Predictions of a model fitted to DFT for known or invented materials

Formula  Theory  Estimated band gap of InAs<sub>0.9375</sub>Sb<sub>0.0625</sub> [eV]
junction between InAsSb (Sb fraction 0.0625) and AlGaSb (Al fraction 0.125) grown on GaSb(001)  ML-HSE06+SOC  0.183